Sr3Pm2MoN6 (Pmn2_1, No. 31), neutral N vacancy defect, N-rich regime by ML-r2SCAN meta-GGA => E_form 2.74 eV
Ru3Zr2Ga3 (Im-3, No. 204), (310) surface by ML-r2SCAN meta-GGA => E_ads(O) from r2SCAN -1.87 eV
Al2Zn4Cu9S9 (Cmce, No. 64) by ML-r2SCAN meta-GGA => G-modulus 31.2 GPa
Dy15PO24 (R3, No. 146), (40-41) surface by ML-r2SCAN meta-GGA => specific surface energy 1.06 J/m²
Na4NF (C2/c, No. 15) by ML-r2SCAN+rVV10 => electron effective mass 0.28 m₀
a-La29.7Hf6.1K4.9O59.3 by ML-r2SCAN+rVV10 (remark: a learned potential made the glass) => Young's modulus of elasticity 75 GPa
R-3m MoB2(10-11) on Cm InGa3N4(010) [wurtzite (11-20)] by ML-r2SCAN+rVV10 (remark: this method failed a lab check) => work per unit area to separate the interface into two free surfaces 2.69 J/m²
hexagonal MoTe2(0001) with a cubic KCl(110) overlayer by ML-r2SCAN+rVV10 (remark: this method failed a lab check) => work per unit area to separate the interface into two free surfaces 0.21 J/m²